Surrogate-model predictions

{"formula": "3C-SiC", "case": "Al on Si's site next to Br on C's site", "xc": "ML-predicted HSE06", "binding energy (positive if they attract) (Al_Si(-1) + Br_C(+1) → Al_Si–Br_C(0)) [eV]": 1.18}
{"formula": "tetragonal ZrO2", "case": "interstitial Fe atom in the +3 charge state", "xc": "ML-estimated r2SCAN", "diffusion barrier [eV]": 2.33}
{"formula": "HfO2", "case": "substitutional Re on the Hf sublattice diffusing with a Hf vacancy with charge -1, monoclinic", "xc": "ML-predicted r2SCAN", "migration enthalpy [eV]": 3.44}